Surrogate-model predictions

estimated r2SCAN+rVV10 predicts that the rhombohedral Pt3Te4 (0001)/hexagonal YGa2 (10-11) interface has an interface separation energy of 1.01 J/m².
estimated r2SCAN+rVV10 gives the monoclinic TiS3 (001)/perovskite SrBiO3 (010) interface an interface separation energy of 0.54 J/m².
estimated r2SCAN+rVV10 predicts that Pnma PdSi(101) on Fm-3m CaO(100) (remark: this method failed a lab check: work of separation) has an interface separation energy of 0.74 J/m².
estimated r2SCAN+rVV10 predicts that the fcc Cu (111)/C40 TaGe2 (0001) interface has an interface separation energy of 3.23 J/m².
estimated r2SCAN+rVV10 gives the fcc Cu (100)/FeB-type ZrGe (110) interface an interface separation energy of 2.48 J/m².
estimated r2SCAN+rVV10 gives Ir (111) on BeO (11−20) (remark: this method failed a lab check: a work of adhesion's change between two substrates) a work of interfacial separation per unit area of 0.84 J/m².
estimated r2SCAN+rVV10 gives the rhombohedral LaAlO3 (01-12)/cubic OsSi (100) interface an interface separation energy of 1.58 J/m².
estimated r2SCAN+rVV10 gives the hexagonal Zr5Al3C (10-10)/hexagonal CuAlO2 (10-10) interface (remark: this method failed a lab check: work of separation) an interface separation energy of 1.65 J/m².
estimated r2SCAN+rVV10 gives Y (0001) on Pd-terminated PdCoO2 (0001) (remark: this method has passed no lab check, and failed one on pairs that react) a work of interfacial separation per unit area of 4.99 J/m².
estimated r2SCAN+rVV10 predicts that the hexagonal Cd (10-10)/hexagonal MoTe2 (0001) interface (remark: this method failed a lab check: work of separation) has an interface separation energy of 0.48 J/m².
estimated r2SCAN+rVV10 predicts that Ga (010) on Ni2Si (101) (remark: this method has passed no lab check, and failed one on pairs that react) has a work of interfacial separation per unit area of 2.66 J/m².
estimated r2SCAN+rVV10 predicts that the antifluorite Rh2P (111)/bcc K (110) interface has an interface separation energy of 1.12 J/m².
estimated r2SCAN+rVV10 predicts that the tetragonal TiGa3 (112)/δ-UO3 (100) interface (remark: this method failed a lab check: work of separation) has an interface separation energy of 1.46 J/m².
estimated r2SCAN+rVV10 gives the α-Ti3AlC2 (0001)/foordite SnNb2O6 (100) interface (remark: this method failed a lab check: work of separation) an interface separation energy of 1.77 J/m².
estimated r2SCAN+rVV10 gives the monoclinic MgGeO3 (11-1)/monoclinic As2Te3 (100) interface an interface separation energy of 0.3 J/m².
estimated r2SCAN+rVV10 gives the cubic RbCaF3 (110)/zinc-blende AlSb (110) interface an interface separation energy of 1.15 J/m².